Rough figures, taken from calculations and perturbed at random

## monoclinic HfO2, S substituting for O and substitutional Al on the Hf site side by side
approximate HSE06 results
remark: the host may rearrange around Al_Hf–S_O(+5); Al_Hf–S_O(+5) may not be converged; a level of Al_Hf–S_O may be missing
thermodynamic +5/+3 level above the valence band: 1.18 eV